Surrogate-model predictions

* KFeO2 [Fdd2], (331) surface: ML-r²SCAN ionization energy 3.5 eV
* Ta₂V₂AuC₃(0001) slab [P6₃/mmc, hexagonal]: ML-RPBE adsorption energy of NH by RPBE 0.2 eV
* Na₂Si₂Se₅ [Cmcm, orthorhombic]: ML-G0W0 with spin-orbit coupling predicted band gap 4.1 eV
* Ra₂BiO₄ [I4/mmm, tetragonal]: ML-r²SCAN shear modulus 44 GPa
* CsPu(SO₄)₂ [P1̄, triclinic], Pu vacancy hopping, ion charge: -1, path: the easiest: ML-r2SCAN on a learned potential's paths migration barrier 2.6 eV
* film of Bi(0001) on GaPO₄(011̄2) (berlinite type): ML-r2SCAN+rVV10 (remark: this method failed a lab check) work of separation 0.3 J/m²
* CaSbO₄ [C2, monoclinic], calcium–antimony anti-site defect pair, charge: 0: ML-r²SCAN energy to exchange two nearby atoms 3.2 eV
* K7Sc3Ga2Pd4 [Im-3m]: ML-r²SCAN shear modulus 7 GPa
* hexagonal CdS(0001)B/orthorhombic AlInN₂(010) [wurtzite (10-10)] stack, lattice match 4: ML-r2SCAN+rVV10 (remark: this method failed a lab check) work of separation 1.4 J/m²
* RbAl(SO4)2 [P-3m1]: ML-r²SCAN static dielectric constant 5.5
* Sc₂WTe₅ [P1, triclinic]: ML-r2SCAN+rVV10 predicted band gap 0.0 eV
* InTaO₄ [P2₁/c, monoclinic], antisite Ta on the In sublattice (Ta_{In}): ML-r2SCAN with HSE06 band edges (remark: further charges may be stable) transition level above valence band (+1/0) 4.1 eV
* Nb₂Pd₃Se₈ [Pbam, orthorhombic], neutral missing Se atom (v_{Se}), Se-rich chemical potentials: ML-r²SCAN formation energy 2.1 eV
* Nb₃Sb₂Te₅ [I4̄3m, cubic], F atom occupying a Te lattice site (F_{Te}): ML-HSE06 (remark: further charges may be stable) transition level above valence band (0/-1) 1.0 eV
* film of La(111) on La₂SiO₅(1̄01) (X1 oxyorthosilicate type): ML-r2SCAN+rVV10 with HSE06 band edges electron barrier 1.5 eV
* HgZnS2 [I-42d]: an ML model of an optimally tuned hybrid with spin-orbit coupling predicted band gap 1.9 eV
* Y₂Zn₆Al [P4̄m2, tetragonal]: ML-r²SCAN bulk modulus 84 GPa
* CoSi₂(110) contact to monolayer ZrNCl: ML-r2SCAN+rVV10 with HSE06 band edges (remark: this method failed a lab check) electron barrier 0.3 eV
* film of Ru(0001) on ZnAl₂O₄(001) (spinel type): ML-r2SCAN+rVV10 (remark: this method failed a lab check) work of separation 1.2 J/m²
* Ca₂Zn₆Mo₉N₁₈ [Pmmm, orthorhombic]: ML-PBEsol phonon-limited resistivity at 300 K 56 μΩ cm
* CaFeTaO₅ [C2/c, monoclinic]: ML-r2SCAN+U mean electron effective mass 7 m_e
* a-Ho₀.₈Hf₀.₂O₁.₃₇N₀.₁₅/GaN stack: ML-r2SCAN with hybrid band edges (remark: a learned potential made the glass; this method failed a lab check; 4f levels left out) electron barrier 1.4 eV
* amorphous Sc62Mo38 oxide: ML-r2SCAN with HSE06's shift (remark: a learned potential made the glass; this method failed a lab check) predicted Tauc gap 4.0 eV
* amorphous Mg oxynitride with 49% N: ML-r2SCAN+rVV10 (remark: a learned potential made the glass) formation energy -1.6 eV/atom
* HfMg3Zr4Cu8S16 [I-4], (100) surface, from the bulk band edges: ML-HSE06 ionization energy 5.9 eV
* PbMn₂FeO₅ [Cmmm, orthorhombic]: ML-r²SCAN predicted band gap 0.3 eV
* LaCu3Ge2 [Imma]: ML-r²SCAN predicted band gap 0.0 eV
* V₂GaSn [F4̄3m, cubic]: ML-r²SCAN predicted band gap 0.0 eV
* InI₂Cl [P2₁/m, monoclinic]: ML-r2SCAN+rVV10 predicted band gap 2.1 eV
* Mg₂NCl(110) slab [I4₁/amd, tetragonal], from the bulk band edges: ML-r²SCAN ionization energy 4.6 eV
* Y [Im3̄m, cubic], isolated Ge solute atom: ML-r²SCAN heat of solution from its element -1.3 eV
* VN(100) contact to monolayer Bi₂Se₃: ML-r2SCAN+rVV10 unrelaxed work of separation 0.6 J/m²